ML estimates for real and hypothetical materials

## GaAs₀.₆₂₅P₀.₁₈₇₅Sb₀.₁₈₇₅/Si₀.₅Ge₀.₄₆₈₇₅Sn₀.₀₃₁₂₅ heterojunction, strained to Si₀.₀₃Ge₀.₉₇ (001)
ML-HSE06 + SOC results
remark: this method failed a lab check
valence-band offset (GaAs₀.₆₂₅P₀.₁₈₇₅Sb₀.₁₈₇₅ minus Si₀.₅Ge₀.₄₆₈₇₅Sn₀.₀₃₁₂₅): -0.04 eV

## InAs₁₋ₓPₓ (x = 0.25)/InP heterojunction, strained to AlP (001)
ML-HSE06 + SOC results
remark: this method failed a lab check
valence-band offset (InAs₀.₇₅P₀.₂₅ minus InP): 0.53 eV

## In₀.₈₁₂₅Ga₀.₁₈₇₅As₀.₈₇₅Sb₀.₁₂₅/InₓAl₁₋ₓP (x = 0.875) heterojunction, strained to GaAs (001)
ML-HSE06 + SOC results
remark: this method failed a lab check
valence-band offset (In₀.₈₁₂₅Ga₀.₁₈₇₅As₀.₈₇₅Sb₀.₁₂₅ minus In₀.₈₇₅Al₀.₁₂₅P): 0.89 eV

## InₓGa₁₋ₓAs (x = 0.625)/Zn₀.₆₈₇₅Cd₀.₃₁₂₅S₀.₆₂₅Se₀.₃₇₅ heterojunction, strained to AlAs₀.₆₂₅P₀.₃₇₅ (001)
ML-HSE06 + SOC results
remark: this method failed a lab check
valence-band offset (In₀.₆₂₅Ga₀.₃₇₅As minus Zn₀.₆₈₇₅Cd₀.₃₁₂₅S₀.₆₂₅Se₀.₃₇₅): 1.42 eV

## In0.0625Al0.9375As0.5P0.5/ZnS on Ge(110)
ML-HSE06 + SOC results
remark: this method failed a lab check
valence-band offset (In₀.₀₆₂₅Al₀.₉₃₇₅As₀.₅P₀.₅ minus ZnS): 0.88 eV

## InₓGa₁₋ₓAs (x = 0.5625)/In₀.₆₈₇₅Al₀.₃₁₂₅As₀.₁₂₅P₀.₈₇₅ heterojunction, strained to In₀.₈₇₅Al₀.₁₂₅As (110)
ML-HSE06 + SOC results
remark: this method failed a lab check
valence-band offset (In₀.₅₆₂₅Ga₀.₄₃₇₅As minus In₀.₆₈₇₅Al₀.₃₁₂₅As₀.₁₂₅P₀.₈₇₅): 0.39 eV

## In₀.₁₂₅Al₀.₃₁₂₅Ga₀.₅₆₂₅N/AlₓGa₁₋ₓN (x = 0.25) heterojunction, strained to GaN (0001)
ML-HSE06 + SOC results
remark: this method failed a lab check
valence-band offset (In₀.₁₂₅Al₀.₃₁₂₅Ga₀.₅₆₂₅N minus Al₀.₂₅Ga₀.₇₅N): 0.12 eV

## Ge/InₓAl₁₋ₓP (x = 0.5625) heterojunction, strained to InP (110)
ML-HSE06 + SOC results
remark: this method failed a lab check
valence-band offset (Ge minus In₀.₅₆₂₅Al₀.₄₃₇₅P): 1.19 eV

## In₀.₁₈₇₅Al₀.₁₂₅Ga₀.₆₈₇₅As/Cd₀.₄₃₇₅Mg₀.₅₆₂₅S₀.₈₇₅Te₀.₁₂₅ heterojunction, strained to Cd₀.₄₃₇₅Mg₀.₅₆₂₅S (001)
ML-HSE06 + SOC results
remark: this method failed a lab check
valence-band offset (In₀.₁₈₇₅Al₀.₁₂₅Ga₀.₆₈₇₅As minus Cd₀.₄₃₇₅Mg₀.₅₆₂₅S₀.₈₇₅Te₀.₁₂₅): 1.27 eV

## ZnₓCd₁₋ₓTe (x = 0.3125)/Hg₀.₃₇₅Cd₀.₆₂₅S₀.₃₁₂₅Te₀.₆₈₇₅ heterojunction, strained to CdTe (001)
ML-HSE06 + SOC results
remark: this method failed a lab check
valence-band offset (Zn₀.₃₁₂₅Cd₀.₆₈₇₅Te minus Hg₀.₃₇₅Cd₀.₆₂₅S₀.₃₁₂₅Te₀.₆₈₇₅): -0.05 eV

## Zn0.5Mg0.5Se/Al0.6875Ga0.3125As on ZnSe(110)
ML-HSE06 + SOC results
remark: this method failed a lab check
valence-band offset (Zn₀.₅Mg₀.₅Se minus Al₀.₆₈₇₅Ga₀.₃₁₂₅As): -1.09 eV

## Zn0.5Cd0.5Se/In0.875Ga0.125As on InP(001)
ML-HSE06 + SOC results
remark: this method failed a lab check
valence-band offset (Zn₀.₅Cd₀.₅Se minus In₀.₈₇₅Ga₀.₁₂₅As): -0.93 eV

## GaAs₁₋ₓSbₓ (x = 0.375)/AlAs₀.₁₂₅P₀.₄₃₇₅Sb₀.₄₃₇₅ heterojunction, strained to GaAs (001)
ML-HSE06 + SOC results
remark: this method failed a lab check
valence-band offset (GaAs₀.₆₂₅Sb₀.₃₇₅ minus AlAs₀.₁₂₅P₀.₄₃₇₅Sb₀.₄₃₇₅): 0.57 eV

## GaAs₁₋ₓSbₓ (x = 0.625)/In₀.₀₆₂₅Al₀.₃₁₂₅Ga₀.₆₂₅As₀.₁₂₅Sb₀.₈₇₅ heterojunction, strained to InP (001)
ML-HSE06 + SOC results
remark: this method failed a lab check
valence-band offset (GaAs₀.₃₇₅Sb₀.₆₂₅ minus In₀.₀₆₂₅Al₀.₃₁₂₅Ga₀.₆₂₅As₀.₁₂₅Sb₀.₈₇₅): -0.13 eV

## GaAs₁₋ₓSbₓ (x = 0.75)/MgS₁₋ₓSeₓ (x = 0.75) heterojunction, strained to GaAs (001)
ML-HSE06 + SOC results
remark: this method failed a lab check
valence-band offset (GaAs₀.₂₅Sb₀.₇₅ minus MgS₀.₂₅Se₀.₇₅): 2.54 eV

## Al0.9375Ga0.0625N/In0.25Ga0.75N on ZnO(10−10)
ML-HSE06 + SOC results
remark: this method failed a lab check
valence-band offset (Al₀.₉₃₇₅Ga₀.₀₆₂₅N minus In₀.₂₅Ga₀.₇₅N): -0.65 eV

## Si₁₋ₓGeₓ (x = 0.96875)/In₀.₁₂₅Ga₀.₈₇₅As₀.₈₇₅P₀.₁₂₅ heterojunction, strained to Ge (110)
ML-HSE06 + SOC results
remark: this method failed a lab check
valence-band offset (Si₀.₀₃₁₂₅Ge₀.₉₆₈₇₅ minus In₀.₁₂₅Ga₀.₈₇₅As₀.₈₇₅P₀.₁₂₅): 0.57 eV

## AlₓGa₁₋ₓSb (x = 0.0625)/In₀.₂₅Ga₀.₇₅As₀.₄₃₇₅Sb₀.₅₆₂₅ heterojunction, strained to GaSb (001)
ML-HSE06 + SOC results
remark: this method failed a lab check
valence-band offset (Al₀.₀₆₂₅Ga₀.₉₃₇₅Sb minus In₀.₂₅Ga₀.₇₅As₀.₄₃₇₅Sb₀.₅₆₂₅): 0.11 eV

## AlₓGa₁₋ₓAs (x = 0.1875)/InₓGa₁₋ₓAs (x = 0.4375) heterojunction, strained to InP (001)
ML-HSE06 + SOC results
remark: this method failed a lab check
valence-band offset (Al₀.₁₈₇₅Ga₀.₈₁₂₅As minus In₀.₄₃₇₅Ga₀.₅₆₂₅As): 0.05 eV

## CdₓMg₁₋ₓS (x = 0.9375)/In₀.₃₁₂₅Al₀.₆₈₇₅As₀.₅Sb₀.₅ heterojunction, strained to GaSb (001)
ML-HSE06 + SOC results
remark: this method failed a lab check
valence-band offset (Cd₀.₉₃₇₅Mg₀.₀₆₂₅S minus In₀.₃₁₂₅Al₀.₆₈₇₅As₀.₅Sb₀.₅): -1.41 eV

## AlₓGa₁₋ₓN (x = 0.4375)/GaAs heterojunction, strained to GaN (0001)
ML-HSE06 + SOC results
remark: this method failed a lab check
valence-band offset (Al₀.₄₃₇₅Ga₀.₅₆₂₅N minus GaAs): -1.20 eV

## Ge/Si₁₋ₓSnₓ (x = 0.03125) heterojunction, strained to Si₀.₉₆₈₇₅Sn₀.₀₃₁₂₅ (001)
ML-HSE06 + SOC results
remark: this method failed a lab check
valence-band offset (Ge minus Si₀.₉₆₈₇₅Sn₀.₀₃₁₂₅): 0.93 eV

## GaAs₁₋ₓSbₓ (x = 0.625)/In₀.₃₁₂₅Al₀.₅Ga₀.₁₈₇₅P heterojunction, strained to InP (001)
ML-HSE06 + SOC results
remark: this method failed a lab check
valence-band offset (GaAs₀.₃₇₅Sb₀.₆₂₅ minus In₀.₃₁₂₅Al₀.₅Ga₀.₁₈₇₅P): 0.98 eV

## InAs0.5P0.5/In0.25Al0.75As0.875P0.125 on In0.25Al0.75As(001)
ML-HSE06 + SOC results
remark: this method failed a lab check
valence-band offset (InAs₀.₅P₀.₅ minus In₀.₂₅Al₀.₇₅As₀.₈₇₅P₀.₁₂₅): 0.38 eV